amorphous Si93Nb7 oxynitride with 42% N; ML-r2SCAN+rVV10 (remark: a learned potential made the glass); ρ: 2.9 g cm⁻³
amorphous Ge0.06As0.29Se0.65; ML-r2SCAN+rVV10 (remark: a learned potential made the glass); ρ: 4.3 g cm⁻³
amorphous In0.13Ge0.3Se0.29S0.28; ML-r2SCAN+rVV10 (remark: a learned potential made the glass); ρ: 4.4 g cm⁻³
amorphous Al0.67Zr0.23Y0.1O1.615; ML-r2SCAN+rVV10 (remark: a learned potential made the glass); ρ: 4.0 g cm⁻³
amorphous W0.79Ta0.14Hf0.07O2.86; ML-r2SCAN+rVV10 (remark: a learned potential made the glass); ρ: 5.7 g cm⁻³
amorphous Sb20Te67S13; ML-r2SCAN+rVV10 (remark: a learned potential made the glass); ρ: 5.5 g cm⁻³
amorphous SiAlBaOxNy (Si:Al:Ba = 71:19:10, O:N = 84:16); ML-r2SCAN+rVV10 (remark: a learned potential made the glass); ρ: 2.9 g cm⁻³
amorphous Al0.77Si0.15Lu0.08O1.575; ML-r2SCAN+rVV10 (remark: a learned potential made the glass); ρ: 3.6 g cm⁻³
amorphous Ta68Cu27Si5 oxide; ML-r2SCAN+rVV10 (remark: a learned potential made the glass); ρ: 7.1 g cm⁻³
amorphous Al36Si22La22B20 oxynitride with 13% N; ML-r2SCAN+rVV10 (remark: a learned potential made the glass); ρ: 3.7 g cm⁻³
amorphous Sb30Si16S46Se8; ML-r2SCAN+rVV10 (remark: a learned potential made the glass); ρ: 3.5 g cm⁻³
amorphous Ga9Si5Se86; ML-r2SCAN+rVV10 (remark: a learned potential made the glass); ρ: 4.2 g cm⁻³
amorphous Ge12Sb32S40Te16; ML-r2SCAN+rVV10 (remark: a learned potential made the glass); ρ: 4.5 g cm⁻³
amorphous Ge0.22As0.24S0.54; ML-r2SCAN+rVV10 (remark: a learned potential made the glass); ρ: 3.2 g cm⁻³
amorphous Si69Ge15Te16 oxide; ML-r2SCAN+rVV10 (remark: a learned potential made the glass); ρ: 3.0 g cm⁻³
amorphous Si0.1Te0.52Se0.38; ML-r2SCAN+rVV10 (remark: a learned potential made the glass); ρ: 4.9 g cm⁻³
amorphous Hf0.57Ta0.34Mg0.09O2.08; ML-r2SCAN+rVV10 (remark: a learned potential made the glass); ρ: 8.6 g cm⁻³
amorphous Nb0.55Te0.45; ML-r2SCAN+rVV10 (remark: a learned potential made the glass); ρ: 6.8 g cm⁻³
amorphous Zr0.29La0.25Sc0.24Ti0.22O1.755; ML-r2SCAN+rVV10 (remark: a learned potential made the glass); ρ: 5.1 g cm⁻³
amorphous YZrMgOxNy (Y:Zr:Mg = 72:18:10, O:N = 72:28); ML-r2SCAN+rVV10 (remark: a learned potential made the glass); ρ: 5.0 g cm⁻³
amorphous Ti0.92Na0.08O1.88; ML-r2SCAN+rVV10 (remark: a learned potential made the glass); ρ: 3.9 g cm⁻³
amorphous Si0.68Ca0.26B0.06O1.71; ML-r2SCAN+rVV10 (remark: a learned potential made the glass); ρ: 2.5 g cm⁻³
Fe0.74W0.05B0.21 glass; ML-r2SCAN (remark: a learned potential made the glass); ρ: 8.2 g cm⁻³
amorphous In0.8W0.1Mg0.1O1.6; ML-r2SCAN+rVV10 (remark: a learned potential made the glass); ρ: 6.7 g cm⁻³
amorphous Ti0.21Te0.79; ML-r2SCAN+rVV10 (remark: a learned potential made the glass); ρ: 5.4 g cm⁻³
amorphous Ge34Se29Te37; ML-r2SCAN+rVV10 (remark: a learned potential made the glass); ρ: 4.9 g cm⁻³
amorphous Na0.52Ti0.32Zn0.16O1.06; ML-r2SCAN+rVV10 (remark: a learned potential made the glass); ρ: 3.4 g cm⁻³
amorphous Ti0.18As0.37Te0.45; ML-r2SCAN+rVV10 (remark: a learned potential made the glass); ρ: 5.2 g cm⁻³
amorphous In0.37Ge0.29Te0.04S0.3; ML-r2SCAN+rVV10 (remark: a learned potential made the glass); ρ: 5.2 g cm⁻³
amorphous Ga91Sn9 oxide; ML-r2SCAN+rVV10 (remark: a learned potential made the glass); ρ: 5.4 g cm⁻³
amorphous Ta0.33Zn0.13Te0.32Se0.22; ML-r2SCAN+rVV10 (remark: a learned potential made the glass); ρ: 8.2 g cm⁻³
amorphous Co50Si39Ge11 oxide; ML-r2SCAN+rVV10 (remark: a learned potential made the glass); ρ: 3.6 g cm⁻³